These calculated values have been blurred a little, so none is exact.

Going by approximate r2SCAN meta-GGA, the ΔE relative to the closest pair (lowest found, q = 0, d = 4.54 Å) for a La substitutional on Hf neighboring a Nb substitutional on Hf (LaHf–NbHf) in monoclinic hafnium oxide should be 0.2 eV.
With the approximate r2SCAN meta-GGA functional, the ΔE relative to the closest pair (lowest found, q = +2, d = 3.74 Å) for a F substitutional on N neighboring a Sc substitutional on Ga (FN–ScGa) in GaN (gallium nitride) works out to about 0.5 eV.
For an Al substitutional on Ga neighboring a S substitutional on N (AlGa–SN) in GaN (gallium nitride), approximate r2SCAN meta-GGA gives the ΔE relative to the closest pair (lowest found, q = +1, d = 3.74 Å) as -0.3 eV.
Density functional theory with approximate r2SCAN meta-GGA puts the ΔE relative to the closest pair (lowest found, q = +2, d = 5.68 Å) for Si on Al's site next to Si on Al's site in zinc-blende AlAs (F-43m) at about -0.28 eV.
This section concerns a Ba substitutional on Hf neighboring a N substitutional on O (BaHf–NO) in monoclinic hafnium oxide, whose ΔE relative to the closest pair (lowest found, q = -3, d = 4.6 Å) in approximate r2SCAN meta-GGA is -0.4 eV.
According to approximate r2SCAN meta-GGA, the ΔE relative to the closest pair (lowest found, q = -2, d = 3.64 Å) for a C substitutional on N neighboring a Ca substitutional on Al (CN–CaAl) in AlN (aluminum nitride) equals -0.61 eV.
We report the approximate r2SCAN meta-GGA ΔE relative to the closest pair (lowest found, q = +1, d = 3.69 Å) for Al on Si's site next to a vacancy of O in Si2N2O (Cmc21) as about 0.6 eV.
Turning to a Be substitutional on Al neighboring an O substitutional on As (BeAl–OAs) in AlAs (aluminum arsenide), the approximate r2SCAN meta-GGA ΔE relative to the closest pair (lowest found, q = 0, d = 4.71 Å) amounts to 0.74 eV.
If you need the ΔE relative to the closest pair (lowest found, q = +3, d = 4.57 Å) for a F substitutional on O neighboring an O vacancy (FO–VO) in cubic yttrium oxide (Ia-3), approximate r2SCAN meta-GGA gives 0.4 eV.
We consider Cl on Se's site next to a vacancy of Zn in zinc-blende ZnSe (F-43m), for which the approximate r2SCAN meta-GGA ΔE relative to the closest pair (lowest found, q = -1, d = 4.7 Å) is about 0.7 eV.
For a system consisting of an Al substitutional on Si neighboring an O antisite on the N site (AlSi–ON) in Si₂N₂O (disilicon dinitride oxide) (Cmc2₁), the approximate r2SCAN meta-GGA ΔE relative to the closest pair (lowest found, q = 0, d = 3.47 Å) is 0.65 eV.
Q: What is the approximate r2SCAN meta-GGA ΔE relative to the closest pair (lowest found, q = +1, d = 3.23 Å) for an O substitutional on N neighboring a Sc substitutional on Ga (ON–ScGa) in GaN (gallium nitride)? A: 0.4 eV.
For a F substitutional on O neighboring a Ga substitutional on Zr (FO–GaZr) in monoclinic zirconia, the approximate r2SCAN meta-GGA ΔE relative to the closest pair (lowest found, q = 0, d = 3.75 Å) is 0.7 eV.
System: an Al substitutional on Zn neighboring a Zn vacancy (AlZn–VZn) in InGaZnO₄ (IGZO) (P2/m, ordered alloy); functional: approximate r2SCAN meta-GGA; ΔE relative to the closest pair (lowest found, q = -1, d = 4.61 Å): about 0.12 eV.
The approximate r2SCAN meta-GGA value of the ΔE relative to the closest pair (lowest found, q = +1, d = 4.78 Å) for a C substitutional on O neighboring a Mo substitutional on In (CO–MoIn) in bixbyite indium oxide (remark: a level of C_O–Mo_In may be missing) is 2.3 eV.
